Neural-network predictions for known or invented materials (not first-principles results):

## BL PbBi2Te4
ML-r²SCAN+rVV10 results
remark: this method failed a lab check
work of separation: 0.307 J m⁻²

## BL SnBi2Te4
ML-r²SCAN+rVV10 results
remark: this method failed a lab check
work of separation: 0.310 J m⁻²

## BL ThS3
ML-r²SCAN+rVV10 results
remark: this method failed a lab check
work of separation: 0.279 J m⁻²

## BL FeCl2
ML-r²SCAN+rVV10 results
remark: this method failed a lab check
work of separation: 0.207 J m⁻²

## BL AcSe3
ML-r²SCAN+rVV10 results
remark: this method failed a lab check
work of separation: 0.324 J m⁻²

## bilayer YI2
ML-r²SCAN+rVV10 results
remark: this method failed a lab check
work of separation: 0.208 J m⁻²

## BL Bi2TeSe2
ML-r²SCAN+rVV10 results
remark: this method failed a lab check
work of separation: 0.291 J m⁻²

## BL SiP
ML-r²SCAN+rVV10 results
remark: this method failed a lab check
work of separation: 0.255 J m⁻²

## BL Nb2CoS6
ML-r²SCAN+rVV10 results
remark: this method failed a lab check
work of separation: 0.359 J m⁻²

## BL Lu2CCl2
ML-r²SCAN+rVV10 results
remark: this method failed a lab check
work of separation: 0.236 J m⁻²

## BL WTeSe4
ML-r²SCAN+rVV10 results
remark: this method failed a lab check
work of separation: 0.313 J m⁻²

## bilayer VGa4O4F(H2O)2
ML-r²SCAN+rVV10 results
remark: this method failed a lab check
work of separation: 0.574 J m⁻²

## BL NbSe4I
ML-r²SCAN+rVV10 results
remark: this method failed a lab check
work of separation: 0.269 J m⁻²

## BL ZrNI
ML-r²SCAN+rVV10 results
remark: this method failed a lab check
work of separation: 0.261 J m⁻²

## BL Ca2CuO2Cl2
ML-r²SCAN+rVV10 results
remark: this method failed a lab check
work of separation: 0.308 J m⁻²

## BL VSiTe3
ML-r²SCAN+rVV10 results
remark: this method failed a lab check
work of separation: 0.290 J m⁻²

## BL NiOBr
ML-r²SCAN+rVV10 results
remark: this method failed a lab check
work of separation: 0.282 J m⁻²

## BL As2O3
ML-r²SCAN+rVV10 results
remark: this method failed a lab check
work of separation: 0.285 J m⁻²

## bilayer LaCl3 (group 12)
ML-r²SCAN+rVV10 results
remark: this method failed a lab check
work of separation: 0.312 J m⁻²

## bilayer MnPS3
ML-r²SCAN+rVV10 results
remark: this method failed a lab check
work of separation: 0.247 J m⁻²

## bilayer GaTe
ML-r²SCAN+rVV10 results
remark: this method failed a lab check
work of separation: 0.232 J m⁻²

## BL VRuSe4
ML-r²SCAN+rVV10 results
remark: this method failed a lab check
work of separation: 0.376 J m⁻²

## bilayer RbHg5Br11
ML-r²SCAN+rVV10 results
remark: this method failed a lab check
work of separation: 0.312 J m⁻²

## BL CdCl2
ML-r²SCAN+rVV10 results
remark: this method failed a lab check
work of separation: 0.181 J m⁻²

## BL SnPS3
ML-r²SCAN+rVV10 results
remark: this method failed a lab check
work of separation: 0.241 J m⁻²

## BL CdGaCl4
ML-r²SCAN+rVV10 results
remark: this method failed a lab check
work of separation: 0.181 J m⁻²

## BL TaRhTe4
ML-r²SCAN+rVV10 results
remark: this method failed a lab check
work of separation: 0.356 J m⁻²

## BL InSiTe3
ML-r²SCAN+rVV10 results
remark: this method failed a lab check
work of separation: 0.260 J m⁻²

## bilayer SrI2(H2O)2
ML-r²SCAN+rVV10 results
remark: this method failed a lab check
work of separation: 0.408 J m⁻²

## BL LiAuI4
ML-r²SCAN+rVV10 results
remark: this method failed a lab check
work of separation: 0.247 J m⁻²

## BL CaB2C2H10
ML-r²SCAN+rVV10 results
remark: this method failed a lab check
work of separation: 0.246 J m⁻²

## bilayer PdAuP2Se6
ML-r²SCAN+rVV10 results
remark: this method failed a lab check
work of separation: 0.295 J m⁻²